Surrogate-model predictions

| compound | space group | system | theory | result |
|---|---|---|---|---|
| monoclinic HfO2 | P21/c | I_O substitutional defect and the Ti_Hf substitutional defect on neighbouring sites | ML-HSE06 | binding energy for I_O(-1) + Ti_Hf(-2) → I_O–Ti_Hf(-3) 0.64 eV |
| BN | F-43m | nearest-neighbour configuration of substitutional Sc on the B site and the Co_i defect | ML-HSE06 | charge-neutral pair binding energy 0.81 eV |
| c-Si | - | nearest-neighbor pair of a F atom at an interstitial site and a S atom occupying a Si site | ML-predicted HSE06 | charge-conserving binding energy for S_Si(0) + F_i(+1) → S_Si–F_i(+1) 1.86 eV |
| 2H-MoS2 | - | first-neighbour pair formed by one Ca atom in place of a host Mo atom and a vacant S site | ML-estimated HSE06 | binding energy of the complex formed via Ca_Mo(0) + v_S(0) → Ca_Mo–v_S(0) 1.46 eV |
| 2H-AlN | - | Mg substituting for Al next to an extra, interstitial N atom | surrogate HSE06 | binding energy (positive if they attract) (Mg_Al(0) + N_i(+2) → Mg_Al–N_i(+2)) 1.78 eV |
| monoclinic ZrO2 | P21/c | As at a site normally held by O in the first coordination shell of the P_Zr substitutional defect | surrogate HSE06 | pair binding energy for a Fermi level at the host's own trapped hole's level 0.48 eV |
| 4H-SiC | - | Ta on Si's site next to Ti on Si's site | estimated HSE06 | charge-neutral pair binding energy 0.36 eV |
| Hf0.5Zr0.5O2 in hafnia's polar orthorhombic form, with Hf and Zr in alternate (001) planes | - | Mn replacing a Hf atom paired with a vacant Zr site | ML-predicted HSE06 | neutral binding energy 0.59 eV |
| bixbyite Y2O3 | - | P on O's site next to Sn on Y's site | ML-estimated HSE06 | binding energy (positive if they attract) (P_O(+1) + Sn_Y(+1) → P_O–Sn_Y(+2)) 1.05 eV |
| rock-salt MgO | - | complex of silver in place of one magnesium atom and an arsenic atom occupying a magnesium site | ML-HSE06 | binding energy of the pair in charge state +3 0.32 eV |
| wurtzite GaN | - | Ca_Ga-Cr_i pair | ML-HSE06 | association energy for Ca_Ga(-1) + Cr_i(+1) → Ca_Ga–Cr_i(0) 0.91 eV |
| θ-Al2O3 | - | nearest-neighbour configuration of W substituting for Al and one Mn atom in place of a host Al atom | estimated HSE06 | binding energy of the complex formed via Mn_Al(+1) + W_Al(+3) → Mn_Al–W_Al(+4) -1.43 eV |